Values estimated by a neural network for real and hypothetical materials:

scandium trialuminide (100)/calcium uranate (01-12) interface
functional: ML-r²SCAN+rVV10
remark: this method failed a lab check
interfacial work of separation: 1.95 J/m2

sodium oxide (110)/cesium chloride (110) heterojunction
functional: ML-r²SCAN+rVV10 with HSE06 band edges
Ev(film) - Ev(substrate): 2.20 eV

thallium in platinum at 850 K
functional: ML-DFT-r2SCAN
ΔG_seg at grain boundaries: -0.42 eV

Sc0.75Si0.25O1.083N0.361 glass
functional: ML-DFT-r2SCAN
remark: a learned potential made the glass
ε(0): 17.3